At the ML-HSE06 with spin–orbit coupling level, GaAs0.0625Sb0.9375/Al0.5Ga0.5As0.75P0.25 on InP(001) (remark: this method failed a lab check) shows a valence band offset of GaAs$_{0.0625}$Sb$_{0.9375}$ with respect to Al$_{0.5}$Ga$_{0.5}$As$_{0.75}$P$_{0.25}$ of 1.0 eV.
At the ML-HSE06 with spin–orbit coupling level, an Al$_{0.5625}$Ga$_{0.4375}$P/Al$_{0.625}$Ga$_{0.375}$P heterostructure, (110) orientation, at the in-plane lattice constant of Zn$_{0.8125}$Cd$_{0.1875}$S (remark: this method failed a lab check) shows a valence band offset of Al$_{0.5625}$Ga$_{0.4375}$P with respect to Al$_{0.625}$Ga$_{0.375}$P of 0.0 eV.
At the ML-HSE06 with spin–orbit coupling level, an In$_{0.125}$Ga$_{0.875}$As$_{0.625}$Sb$_{0.375}$/In$_{0.25}$Ga$_{0.75}$As$_{0.8125}$Sb$_{0.1875}$ heterostructure, (001) orientation, at the in-plane lattice constant of InP (remark: this method failed a lab check) shows a valence band offset of In$_{0.125}$Ga$_{0.875}$As$_{0.625}$Sb$_{0.375}$ with respect to In$_{0.25}$Ga$_{0.75}$As$_{0.8125}$Sb$_{0.1875}$ of 0.1 eV.
At the ML-HSE06 with spin–orbit coupling level, In0.3125Al0.125Ga0.5625As/In0.125Ga0.875P on InP(110) (remark: this method failed a lab check) shows a valence band offset of In$_{0.3125}$Al$_{0.125}$Ga$_{0.5625}$As with respect to In$_{0.125}$Ga$_{0.875}$P of 0.1 eV.
At the ML-HSE06 with spin–orbit coupling level, In0.4375Al0.5625As/In0.1875Al0.25Ga0.5625As on Al0.9375Ga0.0625As(001) (remark: this method failed a lab check) shows a valence band offset of In$_{0.4375}$Al$_{0.5625}$As with respect to In$_{0.1875}$Al$_{0.25}$Ga$_{0.5625}$As of -0.1 eV.
According to ML-HSE06 with spin–orbit coupling, a Si$_{0.0625}$Ge$_{0.875}$Sn$_{0.0625}$/Si$_{0.96875}$Ge$_{0.03125}$ heterostructure, (110) orientation, at the in-plane lattice constant of Ge (remark: this method failed a lab check) has a valence band offset of Si$_{0.0625}$Ge$_{0.875}$Sn$_{0.0625}$ with respect to Si$_{0.96875}$Ge$_{0.03125}$ of 0.6 eV.
According to ML-HSE06 with spin–orbit coupling, a Zn$_{0.625}$Cd$_{0.375}$Te/AlSb heterostructure, (001) orientation, at the in-plane lattice constant of InAs (remark: this method failed a lab check) has a valence band offset of Zn$_{0.625}$Cd$_{0.375}$Te with respect to AlSb of -0.3 eV.
At the ML-HSE06 with spin–orbit coupling level, an Al$_{0.5}$Ga$_{0.5}$Sb/In$_{0.5625}$Al$_{0.4375}$Sb heterostructure, (001) orientation, at the in-plane lattice constant of GaSb (remark: this method failed a lab check) shows a valence band offset of Al$_{0.5}$Ga$_{0.5}$Sb with respect to In$_{0.5625}$Al$_{0.4375}$Sb of -0.2 eV.
At the ML-HSE06 with spin–orbit coupling level, an In$_{0.75}$Al$_{0.25}$As$_{0.3125}$P$_{0.125}$Sb$_{0.5625}$/Hg$_{0.375}$Cd$_{0.625}$S$_{0.3125}$Te$_{0.6875}$ heterostructure, (001) orientation, at the in-plane lattice constant of CdS$_{0.125}$Te$_{0.875}$ (remark: this method failed a lab check) shows a valence band offset of In$_{0.75}$Al$_{0.25}$As$_{0.3125}$P$_{0.125}$Sb$_{0.5625}$ with respect to Hg$_{0.375}$Cd$_{0.625}$S$_{0.3125}$Te$_{0.6875}$ of 0.4 eV.
At the ML-HSE06 with spin–orbit coupling level, a Ge$_{0.9375}$Sn$_{0.0625}$/Sn heterostructure, (001) orientation, at the in-plane lattice constant of Si$_{0.5}$Ge$_{0.5}$ (remark: this method failed a lab check) shows a valence band offset of Ge$_{0.9375}$Sn$_{0.0625}$ with respect to Sn of 0.1 eV.
According to ML-HSE06 with spin–orbit coupling, a Hg$_{0.125}$Cd$_{0.875}$S/MgS$_{0.4375}$Se$_{0.5625}$ heterostructure, (001) orientation, at the in-plane lattice constant of InP (remark: this method failed a lab check) has a valence band offset of Hg$_{0.125}$Cd$_{0.875}$S with respect to MgS$_{0.4375}$Se$_{0.5625}$ of 0.4 eV.
According to ML-HSE06 with spin–orbit coupling, Al0.125Ga0.875Sb/InAs0.4375P0.375Sb0.1875 on GaSb(001) (remark: this method failed a lab check) has a valence band offset of Al$_{0.125}$Ga$_{0.875}$Sb with respect to InAs$_{0.4375}$P$_{0.375}$Sb$_{0.1875}$ of 0.4 eV.
At the ML-HSE06 with spin–orbit coupling level, an AlAs/In$_{0.125}$Al$_{0.875}$As heterostructure, (110) orientation, at the in-plane lattice constant of GaAs (remark: this method failed a lab check) shows a valence band offset of AlAs with respect to In$_{0.125}$Al$_{0.875}$As of -0.1 eV.
According to ML-HSE06 with spin–orbit coupling, a Si$_{0.09375}$Ge$_{0.90625}$/Si$_{0.34375}$Ge$_{0.65625}$ heterostructure, (110) orientation, at the in-plane lattice constant of GaAs (remark: this method failed a lab check) has a valence band offset of Si$_{0.09375}$Ge$_{0.90625}$ with respect to Si$_{0.34375}$Ge$_{0.65625}$ of 0.2 eV.
At the ML-HSE06 with spin–orbit coupling level, GaAs/In0.1875Al0.8125P on Al0.25Ga0.75P(001) (remark: this method failed a lab check) shows a valence band offset of GaAs with respect to In$_{0.1875}$Al$_{0.8125}$P of 1.1 eV.
According to ML-HSE06 with spin–orbit coupling, In0.5Ga0.5As0.9375Sb0.0625/Al0.625Ga0.375As0.25Sb0.75 on InP(001) (remark: this method failed a lab check) has a valence band offset of In$_{0.5}$Ga$_{0.5}$As$_{0.9375}$Sb$_{0.0625}$ with respect to Al$_{0.625}$Ga$_{0.375}$As$_{0.25}$Sb$_{0.75}$ of -0.3 eV.
According to ML-HSE06 with spin–orbit coupling, a Zn$_{0.4375}$Cd$_{0.5625}$S$_{0.5625}$Te$_{0.4375}$/In$_{0.5625}$Ga$_{0.4375}$As heterostructure, (001) orientation, at the in-plane lattice constant of InP (remark: this method failed a lab check) has a valence band offset of Zn$_{0.4375}$Cd$_{0.5625}$S$_{0.5625}$Te$_{0.4375}$ with respect to In$_{0.5625}$Ga$_{0.4375}$As of -0.4 eV.
According to ML-HSE06 with spin–orbit coupling, a Zn$_{0.4375}$Cd$_{0.5625}$Se/MgSe$_{0.75}$Te$_{0.25}$ heterostructure, (110) orientation, at the in-plane lattice constant of GaSb (remark: this method failed a lab check) has a valence band offset of Zn$_{0.4375}$Cd$_{0.5625}$Se with respect to MgSe$_{0.75}$Te$_{0.25}$ of 0.3 eV.
According to ML-HSE06 with spin–orbit coupling, an Al$_{0.6875}$Ga$_{0.3125}$As$_{0.1875}$Sb$_{0.8125}$/Al$_{0.5}$Ga$_{0.5}$Sb heterostructure, (001) orientation, at the in-plane lattice constant of In$_{0.375}$Al$_{0.625}$As (remark: this method failed a lab check) has a valence band offset of Al$_{0.6875}$Ga$_{0.3125}$As$_{0.1875}$Sb$_{0.8125}$ with respect to Al$_{0.5}$Ga$_{0.5}$Sb of -0.2 eV.
According to ML-HSE06 with spin–orbit coupling, an In$_{0.875}$Al$_{0.125}$Sb/InSb heterostructure, (001) orientation, at the in-plane lattice constant of GaSb (remark: this method failed a lab check) has a valence band offset of In$_{0.875}$Al$_{0.125}$Sb with respect to InSb of -0.1 eV.
At the ML-HSE06 with spin–orbit coupling level, an Al$_{0.875}$Ga$_{0.125}$As/Si$_{0.9375}$Ge$_{0.0625}$ heterostructure, (001) orientation, at the in-plane lattice constant of Si$_{0.5}$Ge$_{0.5}$ (remark: this method failed a lab check) shows a valence band offset of Al$_{0.875}$Ga$_{0.125}$As with respect to Si$_{0.9375}$Ge$_{0.0625}$ of -0.2 eV.
According to ML-HSE06 with spin–orbit coupling, an Al$_{0.75}$Ga$_{0.25}$As$_{0.8125}$P$_{0.1875}$/Al$_{0.1875}$Ga$_{0.8125}$As$_{0.75}$P$_{0.25}$ heterostructure, (110) orientation, at the in-plane lattice constant of GaAs$_{0.25}$P$_{0.75}$ (remark: this method failed a lab check) has a valence band offset of Al$_{0.75}$Ga$_{0.25}$As$_{0.8125}$P$_{0.1875}$ with respect to Al$_{0.1875}$Ga$_{0.8125}$As$_{0.75}$P$_{0.25}$ of -0.3 eV.
At the ML-HSE06 with spin–orbit coupling level, an In$_{0.625}$Al$_{0.25}$Ga$_{0.125}$As/Al$_{0.6875}$Ga$_{0.3125}$Sb heterostructure, (001) orientation, at the in-plane lattice constant of GaSb (remark: this method failed a lab check) shows a valence band offset of In$_{0.625}$Al$_{0.25}$Ga$_{0.125}$As with respect to Al$_{0.6875}$Ga$_{0.3125}$Sb of -0.3 eV.
At the ML-HSE06 with spin–orbit coupling level, a GaP$_{0.375}$Sb$_{0.625}$/Al$_{0.9375}$Ga$_{0.0625}$As heterostructure, (110) orientation, at the in-plane lattice constant of AlAs$_{0.9375}$Sb$_{0.0625}$ (remark: this method failed a lab check) shows a valence band offset of GaP$_{0.375}$Sb$_{0.625}$ with respect to Al$_{0.9375}$Ga$_{0.0625}$As of 1.2 eV.